Estimates for ideal, clean interfaces

surrogate r2SCAN+rVV10 gives Ti2O3(0001) covered by TbTe(100) a work of separation (WoS) of 1.45 J m-2. surrogate r2SCAN+rVV10 predicts that TiAl3(001) covered by LuRh2(111) has a work of separation (WoS) of 4.57 J m-2. surrogate r2SCAN+rVV10 predicts that hexagonal MoTe2(0001) covered by Hf(10-11) (remark: this method failed a lab check: work of separation) has a work of separation (WoS) of 1.56 J m-2. surrogate r2SCAN+rVV10 predicts that Ni3Si(111) covered by YH2(111) has a work of separation (WoS) of 2.51 J m-2. surrogate r2SCAN+rVV10 gives P-6m2 TaN(10-10) on F-43m ScPtSb(110) (remark: this method failed a lab check: work of separation) a work of separation (WoS) of 1.41 J m-2. surrogate r2SCAN+rVV10 gives Im-3m Fe(100) on P42/mnm TaO2(100) a work of separation (WoS) of 2.37 J m-2. surrogate r2SCAN+rVV10 predicts that Ga(010) on RuO2(101) (rutile structure) (remark: this method has passed no lab check, and failed one on pairs that react) has an interfacial cleavage energy of 2.44 J m-2. surrogate r2SCAN+rVV10 gives B6As(0001) covered by Tm(0001) (remark: this method failed a lab check: work of separation) a work of separation (WoS) of 3.88 J m-2. surrogate r2SCAN+rVV10 gives Ti8C5(0001) covered by Sc3InN(100) a work of separation (WoS) of 3.49 J m-2. surrogate r2SCAN+rVV10 gives SrPd2(100) covered by Pb(100) a work of separation (WoS) of 1.74 J m-2. surrogate r2SCAN+rVV10 predicts that Zr2Ni(110) covered by CoB(001) has a work of separation (WoS) of 5.1 J m-2. surrogate r2SCAN+rVV10 gives Ti4O5(001) covered by TiC(100) a work of separation (WoS) of 2.31 J m-2. surrogate r2SCAN+rVV10 predicts that AlN(11-20) covered by NiAs(10-10) (remark: this method failed a lab check: work of separation) has a work of separation (WoS) of 1 J m-2. surrogate r2SCAN+rVV10 predicts that HoAs(100) covered by HfB2(10-11) has a work of separation (WoS) of 1.76 J m-2. surrogate r2SCAN+rVV10 predicts that Pmn21 Cu2HgSiSe4(010) on P63/mmc LaSeF(10-10) has a work of separation (WoS) of 0.3 J m-2. surrogate r2SCAN+rVV10 predicts that NbB(010) covered by NbP(001) has a work of separation (WoS) of 4.08 J m-2. surrogate r2SCAN+rVV10 predicts that CuGaS2(101) covered by NiSb2(010) (remark: this method failed a lab check: work of separation) has a work of separation (WoS) of 0.73 J m-2. surrogate r2SCAN+rVV10 predicts that Zn(0001) on NaCl(001) (rock salt structure) (remark: this method failed a lab check: a work of adhesion's change between two substrates) has an interfacial cleavage energy of 0.28 J m-2. surrogate r2SCAN+rVV10 predicts that Fd-3m YNi2(100) on I4/mmm Ba4As2O(001) (remark: this method failed a lab check: work of separation) has a work of separation (WoS) of 1.86 J m-2. surrogate r2SCAN+rVV10 predicts that WO3(001) covered by NaCl(110) has a work of separation (WoS) of 0.25 J m-2. surrogate r2SCAN+rVV10 gives MnAs(10-10) covered by Ba3SnO(110) a work of separation (WoS) of 0.98 J m-2. surrogate r2SCAN+rVV10 predicts that IrF3(0001) covered by NiB(110) (remark: this method failed a lab check: work of separation) has a work of separation (WoS) of 3.01 J m-2. surrogate r2SCAN+rVV10 predicts that Nb5N6(10-10) covered by HfB2(11-20) has a work of separation (WoS) of 4.05 J m-2. surrogate r2SCAN+rVV10 predicts that Au(001)/B-terminated ZrB2(0001) (remark: this method has passed no lab check, and failed one on pairs that react) has an interfacial cleavage energy of 3.06 J m-2.